# Neural-network predictions

| formula | symmetry | functional | ωp [eV] |
|---|---|---|---|
| Pd₆SnV | P4/mmm | ML-r2SCAN | 2.79 |
| Y8Sc6Tl3Hg3Au3 | C2/m | ML-r2SCAN | 1.66 |